Machine-learning estimates for real and hypothetical materials (not first-principles results):

| crystal | symmetry | functional | remark | result |
|---|---|---|---|---|
| amorphous B0.9Al0.1O1.5 on monolayer WSe2 | - | ML-r2SCAN with hybrid band edges | a learned potential made the glass; this method failed a lab check | electron barrier from WSe₂ into B₀.₉Al₀.₁O₁.₅ 2.70 eV |
| Fr2 H4 Ni1 | I4/mmm, #139 | ML-r2SCAN meta-GGA | - | hole effective mass mh* 10.7 m₀ |